Throughout this document, values are a machine-learned model's estimates of what the named functional would produce, not calculations or measurements. Some random noise has been added.

For reference, the surrogate r²SCAN+rVV10 relaxed interfacial work of separation for Sr(001)/BaO-terminated BaZrO3(001) with 3.6 atoms/nm² of fluorine between film and substrate (remark: this method failed a lab check: a work of adhesion's change between two substrates) is about 0.75 J/m2.
The short answer is that the surrogate hybrid DFT (HSE06) binding energy E$_b$ (neutral pair from neutral constituents, positive means attraction) for the Hf$_{Si}$-Cd$_{N}$ associate in orthorhombic Si$_2$N$_2$O (disilicon dinitride oxide) (Cmc2$_1$, orthorhombic) is 1.80 eV.
The work of separation for the Bi(0001)/TiSi(210) junction incorporating oxygen at 6.2 atoms per nm² (remark: not checked against measurements), according to surrogate DFT (r2SCAN), is 0.15 J/m2.
With the surrogate hybrid DFT (HSE06) functional, the trap binding energy (last interstitial only, all species neutral, positive if trapped) for the defect in diamond cubic Si (Fd-3m) made by adding the W_i defect to the Ge4V cluster works out to 3.2 eV.
The short answer is that the surrogate hybrid DFT (HSE06) binding energy (positive if bound) for neutral pair from neutral constituents for As_O-Zr_i in sinoite (N2OSi2) is about 4.9 eV.
Going by surrogate DFT (r2SCAN), the interfacial dopant segregation energy for Sc3Si5 (AlB2 type with ordered vacancies) on Si(100) with the aluminum-on-Si substitution at the interface (remark: an idealized interface) should be -1.09 eV.
